Predictions of a model fitted to DFT for materials that may not exist.

P31c Si3N4(10-10) on Fm-3m Rb2Te(111), fit 2 by ML-r²SCAN+rVV10 with HSE06 band edges => ΔEv (film relative to the substrate) -0.98 eV
NaCl(100) [Fm-3m]/ZnO(10-10) [P6_3mc] heterointerface by ML-r²SCAN+rVV10 with HSE06 band edges => ΔEv (film relative to the substrate) -1.54 eV
CrHO4Zn3(100) surface (#140), from the bulk band edges by ML-r2SCAN => ionization potential (IP) 5.07 eV
2L-AsSeO4(OH) by ML-r²SCAN+rVV10 (remark: this method failed a lab check) => work of adhesion (Wad) 0.295 J/m²
Ga4O9Sr3 (#2) by ML-G0W0 with spin-orbit coupling => predicted band gap 5.55 eV
Ga4NiRhSr2 (#12) by ML-r2SCAN => ħω_p 3.93 eV
AgInS4Sn (#82) by ML-r²SCAN+rVV10 => effective mass of electrons 0.246 m_e
Fm-3m SrCl2(111) on P3121 CdF2(10-11) by ML-r²SCAN+rVV10 with HSE06 band edges => ΔEv (film relative to the substrate) 1.83 eV
PtGeSe(010) [Pca2_1]/InP(111)A [F-43m] heterointerface, fit 2 by ML-r²SCAN+rVV10 with HSE06 band edges => ΔEv (film relative to the substrate) 0.10 eV
Nb3Ge on ZnSe(001) by ML-r2SCAN => interfacial energy γ 0.53 J/m²
HfMgN6ScTm3 (#8) by ML-HSE06 (remark: 4f levels left out) => predicted band gap 1.39 eV
MgMnS2 (#115) by ML-r²SCAN+rVV10 and PBEsol+U => ε(0) 7.2
CsF2H4N (#62), scandium replacing fluorine by ML-r²SCAN with HSE06 band edges (remark: further charges may be stable) => trap level Et − Ev (+1/0) 5.74 eV
FeO8U2Y (#2) by ML-r²SCAN+U => effective mass of electrons 9.2 m_e
BaGa2O5Pd(101) surface (#127), from the bulk band edges by ML-r2SCAN => ionization potential (IP) 4.77 eV
HfO3Sn (#99), tin self-interstitial by ML-r²SCAN with HSE06 band edges (remark: further charges may be stable) => trap level Et − Ev (+1/0) 1.99 eV